Neural-network predictions for possibly hypothetical materials:

| Compound | Theory | Remark | CBO (second layer − the first layer) [eV] |
|---|---|---|---|
| PbTiO$_{3}$/LaSc$_{0.5}$Ga$_{0.5}$O$_{3}$, (001) orientation, at the in-plane lattice constant of K$_{0.5}$Ag$_{0.5}$Ta$_{0.25}$Nb$_{0.75}$O$_{3}$ | an ML model of a dielectric-dependent hybrid+SOC | this method failed a lab check | 3.10 |